Estimates from a network trained on simulations for real and hypothetical materials (not simulated directly)

When a (01$\bar{1}$8)-oriented surface of CuFeO$_{2}$ (space group #166) (from the bulk band edges) is calculated with ML-HSE06, the ionization potential is 5.6 eV. When KGaSiS$_{4}$ (space group #4) is calculated with ML-r2SCAN+rVV10 (remark: without LO-TO splitting), the ω$_{max}$(Γ) is 564 cm^-1. We ran ML-r2SCAN and HSE06 on Ho2Al2CuB2O10 (space group P21/c) and found that its static k value is 11. We ran ML-r2SCAN on Y$_{2}$In$_{3}$CuBr$_{3}$F$_{14}$ (space group #12) (remark: without LO-TO splitting) and found that its ω$_{max}$(Γ) is 551 cm^-1. When BaMgPt$_{2}$O$_{6}$ (space group #20) is calculated with ML-HSE06, the estimated electronic band gap is 3.7 eV. When 3C-SiC with an a-Nd$_{0.6}$In$_{0.4}$O$_{1.5}$ overlayer is calculated with ML-r2SCAN with hybrid band edges (remark: a learned potential made the glass; this method failed a lab check; 4f levels left out), the conduction band discontinuity (barrier for electrons) is 1.1 eV. We ran ML-G0W0 with spin-orbit coupling on Mg$_{3}$Cd$_{9}$B$_{2}$S$_{15}$ (space group #215) and found that its estimated electronic band gap is 3.0 eV. When Cr6GeTe2Se3 (space group C2/m) is calculated with ML-HSE06, the estimated electronic band gap is 0.0 eV. We ran ML-r2SCAN on Zn3Au on amorphous HfO2 (remark: a learned potential made the glass) and found that its unrelaxed work of adhesion is 1.0 J/m^2. When a neutral K vacancy in RbKCuP (space group Pbcm) (K-rich) is calculated with ML-r2SCAN+rVV10, the formation energy is 1.3 eV. When Ca5Sb3 on GaSb(110) is calculated with ML-r2SCAN, the interfacial energy γ is -0.1 J/m^2. When Y$_{6}$GaAs$_{2}$S$_{3}$ (space group #12) is calculated with ML-r2SCAN, the ω$_{p}$ is 3.2 eV. We ran ML-r2SCAN+U+rVV10 on Cs2CrCdCl6 (space group Cc) and found that its modulus of elasticity in shear is 11 GPa. When IrTe$_{2}$/GeSe monolayer is calculated with ML-r2SCAN+rVV10 with HSE06 band edges (remark: this method failed a lab check), the electron Schottky barrier is 1.5 eV. When Se on Sn's site in Ca2SnSe4 (space group Ama2) is calculated with ML-r2SCAN+rVV10 with HSE06 band edges (remark: further charges may be stable), the acceptor ionization energy (-/0) is 1.8 eV. We ran ML-HSE06 on the point defect Si$_\text{Ga}$ in Ga$_{2}$SbAs (space group #122) (remark: further charges may be stable) and found that its acceptor ionization energy (-/0) is 1.3 eV. We ran ML-HSE06 + SOC on the Al$_{x}$Ga$_{1-x}$Sb (x = 0.625)/Al$_{0.8125}$Ga$_{0.1875}$As$_{0.125}$Sb$_{0.875}$ heterojunction, (001) orientation, at the in-plane lattice constant of GaSb (remark: this method failed a lab check) and found that its E$_{v}$(first layer) - E$_{v}$(second layer) is 0.2 eV. We ran ML-PBEsol on Ca4Zr15SnO11 (space group P4) and found that its modulus of elasticity in shear is 83 GPa. We ran ML-HSE06 on Ra$_{3}$CoTe$_{9}$Mo$_{2}$O$_{6}$ (space group #81) and found that its estimated electronic band gap is 0.8 eV. We ran ML-r2SCAN+rVV10 on Cs2RbPaSe4 (space group P2/m) and found that its effective mass of electrons is 7 m_0. We ran an ML model of a dielectric-dependent hybrid + SOC on SrZr0.75Sn0.25O3/Ba0.5Pb0.5SnO3 on K0.5Na0.5TaO3(001) (remark: this method failed a lab check) and found that its E$_{v}$(first layer) - E$_{v}$(second layer) is -0.6 eV. We ran an ML model of a dielectric-dependent hybrid + SOC on K0.5Na0.5TaO3/BaSnO3 on NaNbO3(001) (remark: this method failed a lab check) and found that its E$_{c}$(second layer) - E$_{c}$(first layer) is -0.5 eV. When CrRuRh$_{3}$ (space group #33) is calculated with ML-r2SCAN, the bulk modulus B is 245 GPa. When CuPdV$_{2}$O$_{8}$ (space group #164) is calculated with ML-HSE06, the estimated electronic band gap is 2.3 eV.